Machine-learning estimates, not calculations

When Fm-3m Ir(111) on Pnma PbBi2S4(001) is calculated with surrogate r2SCAN+rVV10 (remark: this method failed a lab check: work of separation), the work of separation is 2.03 J m-2.

We ran surrogate r2SCAN+rVV10 on CaO(100) deposited on BiOBr(001) and found that its work of separation is 0.3 J m-2.